* Rb2CaH4(001) [I4/mmm]/AlN(100) [F-43m] interface: ML-r²SCAN+rVV10 (remark: this method failed a lab check) interface separation energy 1.49 J m⁻²
* BeTe(110) [F-43m]/Ti2O(01-11) [P-3m1] interface: ML-r²SCAN+rVV10 (remark: this method failed a lab check) interface separation energy 1.40 J m⁻²